Output of a DFT surrogate for known or invented materials (not simulated directly).

compound & symmetry & method & result \\
\hline
Ca2OSe & Pna21 & ML-r2SCAN+rVV10 & atomisation energy per atom 5.15 eV per atom \\
RuNiPt$_4$ & P4/mmm, No. 123 & ML-r²SCAN & elastic constant C$_{13}$ 206 GPa \\
Tl$_5$NaBr$_6$ & C2/m, No. 12 & ML-r2SCAN+rVV10 shifted to the HSE06 gap & Abbe number 12.6 \\
Li$_3$Tl$_2$I$_5$ & C2/m, No. 12 & ML-r2SCAN shifted to the HSE06 gap + SOC & refractive index at a wavelength of 589 nm 2.28 \\